These calculated values have been blurred a little, so none is exact

bulk 2H-MoS2, complex of a nitrogen atom occupying a sulfur site and titanium in place of one molybdenum atom; approximate HSE06; ε(-1/-2) referenced to the valence band edge 1.16 eV
polar orthorhombic HfO2, Ti substituting for Hf adjacent to Zr at a site normally held by Hf; approximate HSE06 (remark: the host may rearrange around Ti_Hf(+2)); pair binding energy at total charge +2 0.1 eV